Estimated by a model fitted to DFT

When TbHg(100) (Pm-3m) on Ni3Ge(111) (Pm-3m) is calculated with ML-predicted r2SCAN+rVV10, the ideal work of separation is 3.25 J/m².

When P63/mcm Nb5N6(10-10) on I4/mmm NbGa3(101) is calculated with ML-predicted r2SCAN+rVV10, the ideal work of separation is 3.1 J/m².

When Pm-3m PdCu3(110) on Cmcm InBr(110) is calculated with ML-predicted r2SCAN+rVV10 (remark: this method failed a lab check: work of separation), the ideal work of separation is 1.47 J/m².

We ran ML-predicted r2SCAN+rVV10 on diplatinum silicide (100) (I4/mmm) on silicon disulfide (010) (Ibam) (remark: this method failed a lab check: work of separation) and found that its ideal work of separation is 0.44 J/m².

When dimolybdenum nitride (001) (I4_1/amd) on iron trigallide (001) (P4_2/mnm) is calculated with ML-predicted r2SCAN+rVV10 (remark: this method failed a lab check: work of separation), the ideal work of separation is 3 J/m².

When divanadium carbide (111) (Pbcn) on hafnium carbide (100) (Fm-3m) is calculated with ML-predicted r2SCAN+rVV10, the ideal work of separation is 3.61 J/m².

When copper(110) (Fm-3m) on silver cobalt oxide (0001) (P6_3/mmc) is calculated with ML-predicted r2SCAN+rVV10 (remark: this method failed a lab check: work of separation), the ideal work of separation is 2.72 J/m².

When P-6m2 TaN(10-10) on F-43m ScPtSb(110) is calculated with ML-predicted r2SCAN+rVV10 (remark: this method failed a lab check: work of separation), the ideal work of separation is 1.41 J/m².

We ran ML-predicted r2SCAN+rVV10 on magnesium(10-11) (P6_3/mmc) on scandium digermanide (001) (Cmcm) and found that its ideal work of separation is 1.93 J/m².

When strontium chloride (110) (Fm-3m) on cadmium sulfide (110) (F-43m) is calculated with ML-predicted r2SCAN+rVV10, the ideal work of separation is 0.44 J/m².

We ran ML-predicted r2SCAN+rVV10 on SrTa4O11(10-12) (P6_322) on copper(I) iodide (110) (F-43m) and found that its ideal work of separation is 0.69 J/m².

When TmMg(110) (Pm-3m) on V3Sn(100) (Pm-3n) is calculated with ML-predicted r2SCAN+rVV10, the ideal work of separation is 2.78 J/m².

When La3TaO7(110) (Cmcm) on zinc sulfide (0001)A (P6_3mc) is calculated with ML-predicted r2SCAN+rVV10, the ideal work of separation is 1.54 J/m².

When SmSI(0001) (R-3m) on palladium thiophosphate (0001) (P-3m1) is calculated with ML-predicted r2SCAN+rVV10, the ideal work of separation is 0.08 J/m².

When PtAl(111) (P2_13) on Nb4O5(201) (P4_2/nmc) is calculated with ML-predicted r2SCAN+rVV10, the ideal work of separation is 2.28 J/m².

We ran ML-predicted r2SCAN+rVV10 on lithium(110) (Im-3m) on LaMg(110) (Pm-3m) and found that its ideal work of separation is 1.24 J/m².

We ran ML-predicted r2SCAN+rVV10 on cobalt disilicide (111) (Fm-3m) on gallium phosphide (111)B (F-43m) (remark: this method failed a lab check: work of separation) and found that its ideal work of separation is 1.84 J/m².

We ran ML-predicted r2SCAN+rVV10 on copper aluminum oxide (01-12) (R-3m) on Bi12GeO20(110) (I23) and found that its ideal work of separation is 0.62 J/m².

We ran ML-predicted r2SCAN+rVV10 on Sr4As2O(001) (I4/mmm) on strontium chloride (110) (Fm-3m) and found that its ideal work of separation is 0.76 J/m².

We ran ML-predicted r2SCAN+rVV10 on cadmium cyanamide (01-12) (R-3m) on calcium hydride chloride (001) (P4/nmm) and found that its ideal work of separation is 0.29 J/m².

When Fm-3m Al(111) on P-3m1 CaMg2Bi2(10-11) is calculated with ML-predicted r2SCAN+rVV10 (remark: this method failed a lab check: work of separation), the ideal work of separation is 0.66 J/m².

We ran ML-predicted r2SCAN+rVV10 on vanadium phosphide (10-10) (P6_3/mmc) on lead(100) (Fm-3m) and found that its ideal work of separation is 1.08 J/m².

We ran ML-predicted r2SCAN+rVV10 on molybdenum disilicide (001) (I4/mmm) on AuZn(111) (Pm-3m) and found that its ideal work of separation is 2.36 J/m².

When Ta4AlC3(0001) (P6_3/mmc) on NbRh3(111) (Pm-3m) is calculated with ML-predicted r2SCAN+rVV10, the ideal work of separation is 5.38 J/m².